Estimates from a network trained on simulations for materials that may not exist (not simulated directly).

We ran ML-r2SCAN+rVV10 with HSE06 band edges on the P4/mmm MnPt(110)/R-3m B(11-20) interface (remark: this method failed a lab check) and found that its hole barrier is 0.15 eV.
We ran ML-r2SCAN+rVV10 with HSE06 band edges on the P63/mmc NiAs(10-10)/Fm-3m CdF2(111) interface (remark: this method failed a lab check) and found that its hole barrier is 4.36 eV.
When Fm-3m ScB12(110) on P-3m1 BaMg2P2(0001) is calculated with ML-r2SCAN+rVV10 with HSE06 band edges (remark: this method failed a lab check), the hole barrier is 1.46 eV.
When Fd-3m Fe3O4(111) on F-43m ZrCoBi(110) is calculated with ML-r2SCAN+rVV10 with HSE06 band edges (remark: this method failed a lab check), the hole barrier is 0.67 eV.
When I4/m Ta4N5(001) on P2/c LaTaO4(11-1) is calculated with ML-r2SCAN+rVV10 with HSE06 band edges (remark: this method failed a lab check), the hole barrier is 4.56 eV.
We ran ML-r2SCAN+rVV10 with HSE06 band edges on Pmmn Cu3Sn(001) on Cmc21 Si2N2O(110) (remark: this method failed a lab check) and found that its hole barrier is 2.42 eV.
We ran ML-r2SCAN+rVV10 with HSE06 band edges on the P63/mmc Sr(10-10)/P-1 CaGe2O5(010) interface (remark: this method failed a lab check) and found that its hole barrier is 4.04 eV.
We ran ML-r2SCAN+rVV10 with HSE06 band edges on the C2/m NbAs2(001)/P4/nmm TmOI(001) interface, fit 2 (remark: this method failed a lab check; 4f levels left out) and found that its hole barrier is 3.36 eV.
When Fm-3m Au(110) on P-3c1 Mg4Ta2O9(0001) is calculated with ML-r2SCAN+rVV10 with HSE06 band edges (remark: this method failed a lab check), the hole barrier is 2.72 eV.
When the Fm-3m Ag(111)/Amm2 La4O4Se3(110) interface is calculated with ML-r2SCAN+rVV10 with HSE06 band edges (remark: this method failed a lab check), the hole barrier is 1.35 eV.
We ran ML-r2SCAN+rVV10 with HSE06 band edges on the Fddd TiSi2(001)/Cccm SrGa2Te4(110) interface, fit 2 (remark: this method failed a lab check) and found that its hole barrier is 0.95 eV.
We ran ML-r2SCAN+rVV10 with HSE06 band edges on the Fd-3m LiZn(100)/Fm-3m RbH(100) interface (remark: this method failed a lab check) and found that its hole barrier is 3.36 eV.
We ran ML-r2SCAN+rVV10 with HSE06 band edges on the P-3m1 Ni2In3(0001)/Fm-3m MgO(100) interface, fit 2 (remark: this method failed a lab check) and found that its hole barrier is 3.31 eV.
We ran ML-r2SCAN+rVV10 with HSE06 band edges on the Pm-3m MgAg(100)/Fm-3m Rb2S(111) interface (remark: this method failed a lab check) and found that its hole barrier is 2.28 eV.
When the P6222 NbGe2(10-10)/R-3 ZnTiO3(10-14) interface is calculated with ML-r2SCAN+rVV10 with HSE06 band edges (remark: this method failed a lab check), the hole barrier is 3.78 eV.
We ran ML-r2SCAN+rVV10 with HSE06 band edges on the Fd-3m LaRu2(111)/R-3m Sr3P2O8(0001) interface (remark: this method failed a lab check) and found that its hole barrier is 5.07 eV.
When P63/mmc RhTe(10-11) on Pnnm PtO2(110) is calculated with ML-r2SCAN+rVV10 with HSE06 band edges (remark: this method failed a lab check), the hole barrier is 1.13 eV.
We ran ML-r2SCAN+rVV10 with HSE06 band edges on the P4/mmm MnIr(101)/P21/c ZrO2(110) interface, fit 2 (remark: this method failed a lab check) and found that its hole barrier is 3.35 eV.
When the Fm-3m HoS(100)/F-43m AlP(110) interface is calculated with ML-r2SCAN+rVV10 with HSE06 band edges (remark: this method failed a lab check; 4f levels left out), the hole barrier is 1.51 eV.
We ran ML-r2SCAN+rVV10 with HSE06 band edges on the P4/mmm TiAl(101)/P-62m CaAgAs(10-10) interface (remark: this method failed a lab check) and found that its hole barrier is 0.10 eV.
When the P42/mnm IrO2(101)/P-3m1 Ge2Sb2Te5(0001) interface is calculated with ML-r2SCAN+rVV10 with HSE06 band edges (remark: this method failed a lab check), the hole barrier is 0.22 eV.
We ran ML-r2SCAN+rVV10 with HSE06 band edges on the Im-3m Mo(110)/F-43m BeSe(110) interface (remark: this method failed a lab check) and found that its hole barrier is 2.15 eV.
We ran ML-r2SCAN+rVV10 with HSE06 band edges on the Pnma Cr3C2(001)/C2/m SrBi2O4(100) interface (remark: this method failed a lab check) and found that its hole barrier is 3.10 eV.
We ran ML-r2SCAN+rVV10 with HSE06 band edges on the I4/mcm Ir3Si(101)/P-3m1 Hf2N2S(0001) interface (remark: this method failed a lab check) and found that its hole barrier is 1.30 eV.